Estimates, from a fitted model

For each compound: ML-estimated maximum zone-centre phonon frequency [meV]; ML-estimated Debye temperature [K]
TmTlSi2Se6 62.5, 180
Rb₂KBiBr₆ 21.9, 130
EuTlHgBr₃Cl 26.2, 110
Fe(BrO₃)₃ (space group P6₃) 111, 270
La1.5Nd0.5O3 (space group P-3m1) 63.8, 340
Rb₈Fe₅Re₂O₁₈ 108, 260
Zn₀.₂₇Fe₂.₇₃O₄ 82.9, 540
HoSbCo 27.9, 270
CsLa₂TaO₆ 94.8, 300
Cs₀.₈K₀.₂Cl 17.1, 170
Ta2Mn4Se0.1O8.9 98.4, 410
Ni₄AgP₃O₁₂ 136, 530
SrPr₂P₂ 32.9, 260
CsC (space group I4₁/acd) 209, 120
Ba₂GeS₂Se₁.₉Te₀.₁ 49.8, 200
BeTb₂H₈ 213, 470